Estimates for ideal, clean interfaces

Formula, Theory, Remark, Result
SiC (10−10) (4H type) with an Ir (001) overlayer, surrogate r²SCAN+rVV10, this method failed its lab check, interfacial cleavage energy 4 J m-2
Nb (100) grown on BaAl2Te4 (100), surrogate r²SCAN+rVV10, this method failed a lab check: work of separation, work of separation (WoS) 1.91 J m-2
Fm-3m Pd(100) on I4/mmm TiGa3(001), surrogate r²SCAN+rVV10, -, work of separation (WoS) 4.22 J m-2
Fm-3m Pt(110) on P-3m1 Ti2O(01-11), surrogate r²SCAN+rVV10, -, work of separation (WoS) 4.82 J m-2
PdAs2 (111) grown on NbSi2 (0001), surrogate r²SCAN+rVV10, -, work of separation (WoS) 2.79 J m-2
CoSn2 (101) grown on cubic ZrO2 (111), surrogate r²SCAN+rVV10, this method failed a lab check: work of separation, work of separation (WoS) 0.41 J m-2
Cmcm ScGe(111) on P63mc CdS(10-10), surrogate r²SCAN+rVV10, this method failed a lab check: work of separation, work of separation (WoS) 0.93 J m-2
Pm-3m SrTiO3(100) on F-43m HfPdSn(100), surrogate r²SCAN+rVV10, -, work of separation (WoS) 1.62 J m-2
I4/m Ti5Te4(110) on Fm-3m SrO(100), surrogate r²SCAN+rVV10, this method failed a lab check: work of separation, work of separation (WoS) 0.72 J m-2
SrMnO3 (111) grown on BeO (0001)A, surrogate r²SCAN+rVV10, -, work of separation (WoS) 2.37 J m-2
Zr3Te (100) grown on InBi (001), surrogate r²SCAN+rVV10, -, work of separation (WoS) 1.94 J m-2
orthorhombic perovskite-structured LaGaO3 (100) with a Sr (001) overlayer, surrogate r²SCAN+rVV10, this method failed a lab check: a work of adhesion's change between two substrates, interfacial cleavage energy 1.57 J m-2
V2O5 (001) grown on t-ZrO2 (001), surrogate r²SCAN+rVV10, -, work of separation (WoS) 0.45 J m-2
NiSi (001) grown on Mo3Ge (100), surrogate r²SCAN+rVV10, -, work of separation (WoS) 4.46 J m-2
Cmcm YSi(111) on R-3m Al4C3(0001), surrogate r²SCAN+rVV10, this method failed a lab check: work of separation, work of separation (WoS) 1.11 J m-2
PdGe (011) grown on Tc (10-10), surrogate r²SCAN+rVV10, -, work of separation (WoS) 3.16 J m-2
Cu15Si4 (110) grown on CoPt (001), surrogate r²SCAN+rVV10, -, work of separation (WoS) 4.15 J m-2
ThSe (100) grown on hexagonal CdS (10-10), surrogate r²SCAN+rVV10, this method failed a lab check: work of separation, work of separation (WoS) 0.8 J m-2
Ca4As2O (001) grown on ScAuSn (100), surrogate r²SCAN+rVV10, -, work of separation (WoS) 1.54 J m-2
V2C (010) grown on RbHoS2 (0001), surrogate r²SCAN+rVV10, this method failed a lab check: work of separation, work of separation (WoS) 0.35 J m-2
SmRh (111) grown on TaGe2 (0001), surrogate r²SCAN+rVV10, -, work of separation (WoS) 3.39 J m-2
MoP (10-10) grown on NiGe (101), surrogate r²SCAN+rVV10, -, work of separation (WoS) 2.48 J m-2
YGa2 (0001) grown on Ta2C (0001), surrogate r²SCAN+rVV10, -, work of separation (WoS) 3.82 J m-2
YH2 (111) grown on TiIr3 (100), surrogate r²SCAN+rVV10, -, work of separation (WoS) 3.33 J m-2
V3S (100) grown on cubic GeTe (100), surrogate r²SCAN+rVV10, this method failed a lab check: work of separation, work of separation (WoS) 2.22 J m-2
ScSb (100) grown on NdMg2 (110), surrogate r²SCAN+rVV10, -, work of separation (WoS) 1.45 J m-2
P4/mbm Nb3B2(111) on P-3m1 Nd2O2S(0001), surrogate r²SCAN+rVV10, this method failed a lab check: work of separation, work of separation (WoS) 1.85 J m-2
Li2O (111) grown on ZnF2 (101), surrogate r²SCAN+rVV10, -, work of separation (WoS) 0.64 J m-2
Ti2N (110) grown on TaN (10-10) (P-62m), surrogate r²SCAN+rVV10, -, work of separation (WoS) 5.63 J m-2
P63/mmc Ti2AlN(0001) on R-3c TeO3(01-12), surrogate r²SCAN+rVV10, this method failed a lab check: work of separation, work of separation (WoS) 10.65 J m-2
Ta2GaC (0001) grown on BiFeO3 (11-20), surrogate r²SCAN+rVV10, this method failed a lab check: work of separation, work of separation (WoS) 3.98 J m-2
Im-3m Fe(110) on Fd-3m YNi2(110), surrogate r²SCAN+rVV10, -, work of separation (WoS) 3.95 J m-2